These calculated values have been blurred a little, so none is exact

hexagonal BN, migration of the titanium interstitial, q=+2, unpaired electrons: 2
functional: approximate HSE06
2D migration barrier in the (0 0 1) plane: 1.04 eV

polar orthorhombic HfO2, migration of the manganese interstitial, q=+3, unpaired electrons: 4
functional: approximate r2SCAN
remark: r2SCAN's barrier changed by +0.44 eV from the smaller supercell to the larger, so it may not be converged in the cell's size
barrier to migration in the [0 0 1] direction: 2.46 eV

corundum Al2O3, migration of the sulfur interstitial, q=+2
functional: approximate r2SCAN
E_mig for 3D diffusion: 2.1 eV

hcp Ti, migration of the oxygen interstitial
functional: approximate r2SCAN
E_mig for 3D diffusion: 2.76 eV

orthorhombic Si2N2O, migration of the zirconium interstitial, q=+2, unpaired electrons: 2
functional: approximate r2SCAN
barrier to migration in the [0 0 1] direction: 1.02 eV

CoSi2 (Fm-3m), W migration by the vacancy mechanism, fluorite-type, on Co's site, paired with a vacancy of Co
functional: approximate r2SCAN
E_mig for 3D diffusion: 2.44 eV

rutile SnO2, migration of the vanadium interstitial, q=+3, unpaired electrons: 2
functional: approximate HSE06
barrier to migration in the [0 0 1] direction: 0.81 eV

GaN, migration of the tantalum interstitial, q=+3
functional: approximate HSE06
remark: In r2SCAN a form with the displaced host atom further from the guest, or the host further rearranged, lies up to 0.2 eV below the lowest compact form
2D migration barrier in the (0 0 1) plane: 1.14 eV